Rough figures, taken from calculations and perturbed at random

approximate HSE06 predicts that a nearest-neighbor pair of calcium at a hafnium site and calcium on the hafnium site in monoclinic HfO2 (P21/c) (remark: the host may rearrange around Ca_Hf–Ca_Hf(-2)) has a E_C − ε(-2/-4) of 3.63 eV.